melt-quenched amorphous Si0.65Y0.2Sc0.1La0.05O1.825 | ML-r²SCAN (remark: a learned potential made the glass) | formation energy -3.20 eV/atom
melt-quenched amorphous Ga8Ge63S17Te12 | ML-r2SCAN+D3 (remark: a learned potential made the glass) | formation energy -0.08 eV/atom